Estimated by a model fitted to DFT

## hexagonal gallium nitride, La–Mn complex (La_Ga–Mn_Ga)
ML-estimated HSE06 results
remark: shallow levels aren't counted
(+/2+) charge transition level above the VBM: 0.39 eV

## monoclinic HfO2 in P21/c, Lu on Hf's site next to interstitial N
estimated HSE06 results
binding energy (isolated defects minus complex) for neutral defects: 2.58 eV

## monoclinic zirconia in P2_1/c, Be–Cd complex (Be_Zr–Cd_Zr)
ML-estimated HSE06 results
binding energy (isolated defects minus complex) for Be_Zr^2- + Cd_Zr^2- -> (Be_Zr-Cd_Zr)^4-: -0.34 eV

## diamond-cubic Ge in Fd-3m, Mg on Ge's site next to O on Ge's site
surrogate HSE06 results
binding energy (isolated defects minus complex) for Mg_Ge^2- + O_Ge^0 -> (Mg_Ge-O_Ge)^2-: 1.66 eV

## wurtzite zinc oxide in P6_3mc, Sc–Sn complex (Sc_Zn–Sn_Zn)
ML-predicted HSE06 results
remark: shallow levels aren't counted
(+/2+) charge transition level above the VBM: 2.03 eV

## wurtzite aluminum nitride in P6_3mc, Nb–Cr complex (Nb_Al–Cr_i)
ML-HSE06 results
remark: shallow levels aren't counted
(3+/4+) charge transition level above the VBM: 1.01 eV

## 4H-silicon carbide, Be–In complex (Be_Si–In_C)
estimated HSE06 results
remark: shallow levels aren't counted
(-/0) charge transition level below the CBM: 1.73 eV

## α-alumina, B–Zr complex (B_Al–Zr_Al)
ML-estimated HSE06 results
remark: shallow levels aren't counted
(+/2+) charge transition level below the CBM: 7.62 eV

## β-gallium oxide, Ag_i diffusion, 2+ charge state
surrogate HSE06 results
migration barrier: 0.28 eV

## c-indium oxide, K–O complex (K_i–O_i)
ML-predicted HSE06 results
binding energy (isolated defects minus complex) for K_i^+ + O_i^+ -> (K_i-O_i)^2+: -0.17 eV

## rock-salt magnesium oxide, S–Ni complex (S_O–Ni_i)
ML-HSE06 results
remark: shallow levels aren't counted
(+/2+) charge transition level above the VBM: 2.37 eV

## 2H-molybdenum disulfide in P6_3/mmc, Sn–vacancy complex (Sn_Mo–V_S)
ML-predicted HSE06 results
binding energy (isolated defects minus complex) for neutral defects: 0.76 eV

## α-quartz germanium dioxide, Zn–Fe complex (Zn_Ge–Fe_i)
surrogate HSE06 results
binding energy (isolated defects minus complex) for Zn_Ge^0 + Fe_i^+ -> (Zn_Ge-Fe_i)^+: 3 eV

## α-quartz SiO2 in P3221, Ag on Si's site next to Al on Si's site
ML-predicted HSE06 results
remark: shallow levels aren't counted
(3-/2-) charge transition level above the VBM: 4.31 eV

## cubic diamond (carbon), F–Mg complex (F_C–Mg_C)
ML-HSE06 results
binding energy (isolated defects minus complex) for F_C^- + Mg_C^2- -> (F_C-Mg_C)^3-: 3.78 eV

## wurtzite beryllium oxide, Li–Si complex (Li_Be–Si_Be)
estimated HSE06 results
remark: shallow levels aren't counted
(3-/-) charge transition level above the VBM: 8.92 eV

## InGaZnO4 in P2/m, Al on Ga's site next to interstitial Fe, an ordered alloy
ML-predicted HSE06 results
binding energy (isolated defects minus complex) for Al_Ga^0 + Fe_i^3+ -> (Al_Ga-Fe_i)^3+: 0.08 eV

## HfZrO4 in Pc, Ge on Hf's site next to Ta on Hf's site, an ordered alloy
ML-HSE06 results
binding energy (isolated defects minus complex) for Ge_Hf^2- + Ta_Hf^+ -> (Ge_Hf-Ta_Hf)^-: 0.46 eV

## zinc-blende InP in F-43m, B on In's site next to Ca on In's site
surrogate HSE06 results
binding energy (isolated defects minus complex) for B_In^0 + Ca_In^- -> (B_In-Ca_In)^-: 0.18 eV

## anatase titanium dioxide, As–W complex (As_O–W_Ti)
ML-predicted HSE06 results
binding energy (isolated defects minus complex) for neutral defects: 1.66 eV

## hexagonal La2O3 in P-3m1, In on La's site next to Sn on La's site
ML-estimated HSE06 results
binding energy (isolated defects minus complex) for In_La^2- + Sn_La^3- -> (In_La-Sn_La)^5-: -0.28 eV

## cubic yttrium oxide in Ia-3, Li–N complex (Li_Y–N_O)
estimated HSE06 results
binding energy (isolated defects minus complex) for E_F = E_v + E_g/2: 0 eV

## zinc-blende gallium phosphide in F-43m, Cu–Te complex (Cu_Ga–Te_P)
surrogate HSE06 results
remark: shallow levels aren't counted
(-/0) charge transition level above the VBM: 0.41 eV

## zinc-blende cadmium telluride in F-43m, Ga–Si complex (Ga_Cd–Si_Cd)
ML-predicted HSE06 results
binding energy (isolated defects minus complex) for E_F = E_v + E_g/2: -0.39 eV